{"compound": "Ti4C3Sb2", "space_group": "P-3m1", "method": "ML-r2SCAN", "ρ0λ product [×10⁻¹⁶ Ω m²]": 16.9}
{"compound": "P4_2/mnm SnO2(100) on a Fm-3m YP(100) substrate", "method": "ML-r2SCAN+rVV10", "shortest interatomic distance across the interface [Å]": 2.17}